Estimated by a model fitted to DFT

At the ML-estimated r2SCAN+rVV10 level, Ta<sub>2</sub>C(0001) on top of YCo<sub>5</sub>(11-21) shows a work of separation W<sub>sep</sub> of 4.8 J m-2.
According to ML-estimated r2SCAN+rVV10, P63/mmc LiO(10-10) on P63mc GaN(10-10) has a work of separation W<sub>sep</sub> of 0.9 J m-2.